Estimates, from a fitted model

Columns: ML-estimated atomic volume [Å³]; ML-estimated bulk modulus B [gigapascals]; ML-estimated shear modulus G [GPa]
Sb4Se5Cl2, 28 25 12
Zr5Co2B6, 12.1 200 140
Cr3Cd3AgF20, 13.7 26 16
EuZrKO4, 14.9 110 54
K2Mg2C6S6Br6O3 (space group P63cm, #185), 27 10 5.2
Cs2CdGe3Se1.92Te6.08, 36 16 9
K2NbPO6, 15.1 44 28
KGa2SiNO4, 13.7 80 47
barium zirconium selenide (space group Pnma, #62), 28 61 28
BaCu3Ge4O12 (space group Im-3, #204), 11.0 160 80
Cu2As6O11, 14.8 31 16
Na2LiAlAs2, 21 36 23
Er2Ti4Ni6O17, 10.4 190 80
Gd0.8Er1.2In, 27 58 28
AlC3Cl5S2O, 23 7.9 4.2
NdMgP (space group P-62m), 23 70 46